A machine-learned model estimated all of the following values to approximate the stated functional; they are not calculations or measurements. Some random noise has been added.

Turning to a pair made of oxygen-site selenium and interstitial aluminum in B4 ZnO, the ML-predicted HSE06 E_b (neutral defects, positive means attraction) amounts to about -0.50 eV.
The ML-predicted HSE06 prediction for the binding energy (positive if they attract) (between neutral defects) of a niobium–zinc defect pair (Nb_{i}–Zn_{i}) in rhombohedral AlLaO3 (R-3c, #167) is 1.4 eV.
Applied to Ag on B's site next to interstitial Hf in cubic BAs (F-43m), ML-predicted HSE06 gives the binding energy (positive if they attract) (between neutral defects) as about 2.2 eV.
For reference, the ML-predicted HSE06 defect-defect binding energy for a pair of adjacent defects in single-layer WS2 comprising the Cl adatom and Ca occupying one W site (remark: all defects neutral) is 0.6 eV.
Result for a gallium substitutional on yttrium complexed with a gold substitutional on yttrium in C-type Y₂O₃, ML-predicted HSE06 level, complex binding energy (neutral pair from neutral constituents, positive if bound): 0.6 eV.
If you need the binding energy (positive if they attract) (between neutral defects) for a Co–W defect pair (Co_Al–W_i) in AlN, ML-predicted HSE06 gives about 4.01 eV.
ML-predicted HSE06 puts the binding energy (> 0 is attractive) for neutral defects for the Nb-S pair (Nb_In–S_O) in cubic In2O3 at -0.2 eV.
Q: What is the ML-predicted HSE06 binding energy (positive if they attract) (between neutral defects) for P at the O position adjacent to Cd at the Ge position in rutile GeO2 (P4_2/mnm)? A: 2.9 eV.
For the association energy (> 0 is attractive) for neutral defects of the C-Ru pair (C_{As}–Ruᵢ) in zinc-blende boron arsenide, ML-predicted HSE06 yields about 2.6 eV.
ML-predicted HSE06 pair binding strength (energy by which the neutral pair lies below its separate neutral constituents) for Sb on the Mo sublattice and the Hf adatom in adjacent positions in the single-layer MoS2 lattice: 5.4 eV.
